Calculated results with some random noise added

| formula | space group | system | functional | remark | result |
|---|---|---|---|---|---|
| polar orthorhombic HfO2 | Pca2_1 | C_{O}–H_{i} pair | approximate DFT-HSE06 | C_O–H_i(+5) may not be converged | transition level above valence band (+5/+3) 2.01 eV |
| low quartz (SiO2) | - | C_{Si}–F_{O} pair | approximate DFT-HSE06 | - | transition level above valence band (+1/0) 5.48 eV |
| 3C-SiC | F-43m | P on Si's site next to P on Si's site | approximate DFT-HSE06 | - | binding energy (positive if they attract) (Fermi level at the valence band's top) -0.21 eV |
| diamond cubic Si | Fd-3m | Al on Si's site next to Ge on Si's site | approximate DFT-HSE06 | - | binding energy (positive if they attract) (Fermi level at mid-gap) 0.22 eV |